cadmium zinc niobium oxide (Cd2ZnNbO6) (#225)
functional: ML-r2SCAN+U
modulus of elasticity in shear: 47 GPa

ScGa3As6H6O18 (#176)
functional: ML-r2SCAN
modulus of elasticity in shear: 21 GPa